Fd-3m LaRu2(111) on P21/c Ag2SiS3(10-1); ML-r2SCAN+rVV10 (remark: this method failed a lab check); work of separation: 2.12 J/m²
Pca21 ZrO2(100)/I41/amd TaBO4(100) interface; ML-r2SCAN+rVV10 (remark: this method failed a lab check); work of separation: 2.40 J/m²
Fm-3m NiSi2(110)/P63/mmc WS2(0001) interface, coincidence cell 2; ML-r2SCAN+rVV10 (remark: this method failed a lab check); work of separation: 0.34 J/m²
P4/nmm BiOF(001)/Pm-3m RbAu(110) interface, coincidence cell 3; ML-r2SCAN+rVV10 (remark: this method failed a lab check); work of separation: 0.48 J/m²
C2/m Sr2Ru3O10(100) on C2/m As2Te3(201); ML-r2SCAN+rVV10 (remark: this method failed a lab check); work of separation: 0.52 J/m²
Pnma Ca3SiO(100)/Pmc21 AlGaN2(010) [wurtzite (10-10)] interface, coincidence cell 2; ML-r2SCAN+rVV10 (remark: this method failed a lab check); work of separation: 1.55 J/m²
P-3m1 MgBr2(0001)/Pnma NiSi(111) interface; ML-r2SCAN+rVV10 (remark: this method failed a lab check); work of separation: 0.35 J/m²
Fm-3m Cu(111) on P3221 SiO2(10-10); ML-r2SCAN+rVV10 (remark: this method failed a lab check); work of separation: 2.05 J/m²
F-43m GaAs(110)/Fm-3m Au(110) interface; ML-r2SCAN+rVV10 (remark: this method failed a lab check); work of separation: 1.46 J/m²
Fm-3m NbN(100) on Fd-3m MgAl2O4(100); ML-r2SCAN+rVV10 (remark: this method failed a lab check); work of separation: 1.99 J/m²
Fm-3m HoS(100)/F-43m BAs(100) interface; ML-r2SCAN+rVV10 (remark: this method failed a lab check); work of separation: 1.84 J/m²
Pm-3m CsCl(110)/I41/amd YSi2(001) interface; ML-r2SCAN+rVV10 (remark: this method failed a lab check); work of separation: 0.33 J/m²
Fd-3m ZrMo2(110)/P63/mmc Mg(10-10) interface, coincidence cell 3; ML-r2SCAN+rVV10 (remark: this method failed a lab check); work of separation: 2.87 J/m²
I4/mmm TiAl3(001) on F-43m CuBr(110); ML-r2SCAN+rVV10 (remark: this method failed a lab check); work of separation: 1.75 J/m²
F-43m ZnSe(110)/Fm-3m ScAs(100) interface; ML-r2SCAN+rVV10 (remark: this method failed a lab check); work of separation: 0.59 J/m²
Pm-3m Ti3AlC(100) on Cmcm TiSi2(010); ML-r2SCAN+rVV10 (remark: this method failed a lab check); work of separation: 3.81 J/m²
Fd-3m LuRh2(111)/Fm-3m KF(100) interface; ML-r2SCAN+rVV10 (remark: this method failed a lab check); work of separation: 0.94 J/m²
Cmcm Sr3Sn2O7(100) on I4/mmm Bi2O2Se(101); ML-r2SCAN+rVV10 (remark: this method failed a lab check); work of separation: 0.82 J/m²
P41212 TeO2(101)/P21/c TaON(100) interface; ML-r2SCAN+rVV10 (remark: this method failed a lab check); work of separation: 0.98 J/m²
Pmmn Cu3Al(001) on Fdd2 Ag2O3(110); ML-r2SCAN+rVV10 (remark: this method failed a lab check); work of separation: 5.99 J/m²
Fm-3m ThSe(100)/P6222 NbSi2(0001) interface; ML-r2SCAN+rVV10 (remark: this method failed a lab check); work of separation: 2.20 J/m²
P63mc PbI2(0001) [4H polytype]/R-3c PrAlO3(01-12) interface; ML-r2SCAN+rVV10 (remark: this method failed a lab check); work of separation: 0.38 J/m²
Pa-3 PdSb2(100)/P42/nmc ZrO2(001) interface; ML-r2SCAN+rVV10 (remark: this method failed a lab check); work of separation: 0.41 J/m²
Fm-3m MgO(100)/R-3m YOF(0001) interface; ML-r2SCAN+rVV10 (remark: this method failed a lab check); work of separation: 0.49 J/m²
P-6m2 WC(10-10)/Pm-3m YPd3(111) interface; ML-r2SCAN+rVV10 (remark: this method failed a lab check); work of separation: 3.80 J/m²
P21/m TaSe3(001)/R-3 Y6WO12(01-12) interface, coincidence cell 2; ML-r2SCAN+rVV10 (remark: this method failed a lab check); work of separation: 0.77 J/m²
Pm-3m BaSnO3(110) on Cmce P(010); ML-r2SCAN+rVV10 (remark: this method failed a lab check); work of separation: 0.52 J/m²
P4/nmm ZrSiSe(001) on Im-3m Fe(111); ML-r2SCAN+rVV10 (remark: this method failed a lab check); work of separation: 1.62 J/m²
P3m1 CuScS2(11-20)/P63/mmc AuSn(10-11) interface; ML-r2SCAN+rVV10 (remark: this method failed a lab check); work of separation: 1.04 J/m²
Ibam Na3AgO2(011)/Fm-3m GeTe(100) interface; ML-r2SCAN+rVV10 (remark: this method failed a lab check); work of separation: 0.93 J/m²
Fm-3m ZrN(100)/P4/mmm TiAl(110) interface; ML-r2SCAN+rVV10 (remark: this method failed a lab check); work of separation: 2.17 J/m²
Fm-3m ZrC(100)/Imm2 SrSi6N8(010) interface; ML-r2SCAN+rVV10 (remark: this method failed a lab check); work of separation: 1.71 J/m²